{"compound": "Ba₃F₂In", "space_group": "Pnma", "method": "ML-r2SCAN", "estimated band gap with SOC [eV]": 0.0}
{"compound": "Zn₇PtGe₂", "space_group": "P3m1", "method": "ML-r2SCAN", "inverse volume compressibility [GPa]": 85}
{"compound": "SrCaMg₂Ge₂", "space_group": "P-3m1", "method": "ML-r2SCAN", "phonon contribution to the Helmholtz free energy (T = 100 K) [meV/atom]": 24}
{"compound": "Na₂AcPuO₆", "space_group": "R-3", "method": "ML-r2SCAN", "energy offset ΔE to the next same-spin valence band [eV]": 0.01}
{"compound": "Sn3W(SbO4)6", "space_group": "R3", "method": "ML-r2SCAN", "maximum e33 over all directions [C/m²]": 0.2}
{"compound": "YWTi₂", "space_group": "P4/mmm", "method": "ML-r2SCAN", "daylight transmission at 10 nm thickness [%]": 21}
{"compound": "La₂Zn₃Al", "space_group": "Fmmm", "method": "ML-r2SCAN", "interband imaginary permittivity ε″ at 0.75 eV": 46}
{"compound": "YCaGe₃", "space_group": "Cmcm", "method": "ML-r2SCAN", "interband imaginary permittivity ε″ at 5 eV": 8.2}
{"compound": "C13H16AgClRh2", "space_group": "P-1", "method": "ML-r2SCAN+rVV10 shifted to the HSE06 gap", "estimated absorption edge offset above Eg [eV]": 0.07}
{"compound": "C₁₀H₂₈F₄Sb₄Sn", "space_group": "P-1", "method": "ML-r2SCAN+rVV10 shifted to the HSE06 gap", "double refraction for 589 nm light": 0.17}
{"compound": "Y₇Sc₂Ag₁₂", "space_group": "C2/m", "method": "ML-r2SCAN", "single-crystal elastic constant C11 [GPa]": 109}
{"compound": "amorphous Zr51Hf49 oxynitride with 5% N", "method": "ML-r2SCAN+rVV10", "remark": "a learned potential made the glass", "mean cation coordination number": 6.5}